Machine-learning estimates, not calculations

ML-estimated DFT-HSE06 run on rutile TiO2 (space group P42/mnm), La on Ti's site next to Ni on Ti's site (remark: shallow levels aren't counted) finished: (+/0) charge transition level above the VBM = 0.44 eV
surrogate DFT-HSE06 run on AlAs, Sc–vacancy complex (Sc_{Al}–v_{As}) (remark: shallow levels aren't counted) finished: (-/2-) charge transition level above the VBM = 2.07 eV
ML-estimated DFT-HSE06 run on bixbyite In2O3, Si–Ni complex (Si_{In}–Ni_{i}) (remark: shallow levels aren't counted) finished: (2+/+) charge transition level above the VBM = 2.03 eV
ML-DFT-HSE06 run on m-ZrO2, complex of a N dopant on an O site and interstitial vanadium (remark: shallow levels aren't counted) finished: (5+/4+) charge transition level above the VBM = 1.06 eV